Estimates for ideal, clean interfaces

formula & method & remark & result \\
\hline
Cc BiScO3(010) on P42/mnm SnO2(100) & estimated r2SCAN+rVV10 & - & work of interfacial separation 1.94 J m⁻² \\
Pm-3n Nb3Sn(110) on I4/mmm TiAl3(112) & estimated r2SCAN+rVV10 & - & work of interfacial separation 4.01 J m⁻² \\
Fm-3m SrSe(100) on P213 RuSi(100) & estimated r2SCAN+rVV10 & - & work of interfacial separation 1.02 J m⁻² \\
Al (110) deposited on Mo$_{3}$Ga (111) & estimated r2SCAN+rVV10 & - & work of interfacial separation 4.02 J m⁻² \\
ZrRu (100) deposited on Cu (110) & estimated r2SCAN+rVV10 & - & work of interfacial separation 3.53 J m⁻² \\
CoB (001) deposited on Pd$_{7}$Se$_{4}$ (110) & estimated r2SCAN+rVV10 & - & work of interfacial separation 3.23 J m⁻² \\
Hf$_{2}$S (0001) deposited on HfSiS (001) & estimated r2SCAN+rVV10 & - & work of interfacial separation 2.43 J m⁻² \\
P63/mmc Re(0001) on Pnma BiF3(101) & estimated r2SCAN+rVV10 & this method failed a lab check: work of separation & work of interfacial separation 1.02 J m⁻² \\
AgInS$_{2}$ (110) deposited on LiZnP (110) & estimated r2SCAN+rVV10 & - & work of interfacial separation 1.37 J m⁻² \\
ZrGe (110) deposited on Fe$_{3}$O$_{4}$ (100) & estimated r2SCAN+rVV10 & - & work of interfacial separation 1.92 J m⁻² \\
Ti$_{3}$Se$_{4}$ (10-10) deposited on Pd$_{2}$Si (11-21) & estimated r2SCAN+rVV10 & - & work of interfacial separation 1.61 J m⁻² \\
LaCd (100) deposited on Y$_{4}$C$_{5}$ (110) & estimated r2SCAN+rVV10 & - & work of interfacial separation 1.82 J m⁻² \\
Fm-3m SrO(100) on F-43m TaRuSb(110) & estimated r2SCAN+rVV10 & - & work of interfacial separation 1.25 J m⁻² \\
ZnIn$_{2}$Se$_{4}$ (100) deposited on SrSnO$_{3}$ (010) & estimated r2SCAN+rVV10 & - & work of interfacial separation 0.36 J m⁻² \\
VRh$_{3}$ (111) deposited on AlB$_{2}$ (0001) & estimated r2SCAN+rVV10 & - & work of interfacial separation 4.72 J m⁻² \\
NbAs (001) deposited on SmRh (111) & estimated r2SCAN+rVV10 & - & work of interfacial separation 3.5 J m⁻² \\
TiSe$_{2}$ (0001) deposited on cubic GeTe (111) & estimated r2SCAN+rVV10 & this method failed a lab check: work of separation & work of interfacial separation 0.37 J m⁻² \\
Au (111) deposited on Pb (111) & estimated r2SCAN+rVV10 & - & work of interfacial separation 1.73 J m⁻² \\
I-4 ZnGa2Te4(100) on P4/nmm LaOBr(001) & estimated r2SCAN+rVV10 & - & work of interfacial separation 0.18 J m⁻² \\
NbP (001) deposited on RbI (110) & estimated r2SCAN+rVV10 & this method failed a lab check: work of separation & work of interfacial separation 0.66 J m⁻² \\
TiAl$_{3}$ (112) deposited on NaHF$_{2}$ (01-12) & estimated r2SCAN+rVV10 & this method failed a lab check: work of separation & work of interfacial separation 0.57 J m⁻² \\
AgI (110) deposited on ZnAl$_{2}$O$_{4}$ (110) & estimated r2SCAN+rVV10 & - & work of interfacial separation 0.49 J m⁻² \\
Li (110) deposited on BiTi$_{8}$O$_{7}$ (010) & estimated r2SCAN+rVV10 & - & work of interfacial separation 1.57 J m⁻² \\
WTe$_{2}$ (001) deposited on Zr (10-10) & estimated r2SCAN+rVV10 & - & work of interfacial separation 1.67 J m⁻² \\
Im-3m Ta(110) on P42/nmc HfO2(101) & estimated r2SCAN+rVV10 & this method failed a lab check: work of separation & work of interfacial separation 2.19 J m⁻² \\
Ti(0001) on TiSi-ended Ti5Si3(0001) (Mn5Si3 structure) & estimated r2SCAN+rVV10 & this method has passed no lab check, and failed one on pairs that react & work of separation (WoS) 4.3 J m⁻² \\
Ir$_{3}$Si (001) deposited on Sb$_{2}$Se$_{3}$ (100) & estimated r2SCAN+rVV10 & this method failed a lab check: work of separation & work of interfacial separation 2.3 J m⁻² \\
V$_{2}$GaC (10-10) deposited on FeAl$_{6}$ (100) & estimated r2SCAN+rVV10 & - & work of interfacial separation 1.92 J m⁻² \\
PaAs (100) deposited on V$_{3}$B$_{2}$ (201) & estimated r2SCAN+rVV10 & - & work of interfacial separation 2.92 J m⁻² \\
NbO (100) deposited on V$_{2}$AlC (0001) & estimated r2SCAN+rVV10 & - & work of interfacial separation 4.36 J m⁻² \\
InS (100) deposited on SrP (10-10) & estimated r2SCAN+rVV10 & - & work of interfacial separation 1.16 J m⁻² \\
Al3Sc(111) on YF3(001) (β-YF3 structure) & estimated r2SCAN+rVV10 & this method failed a lab check: a work of adhesion's change between two substrates & work of separation (WoS) 0.8 J m⁻² \\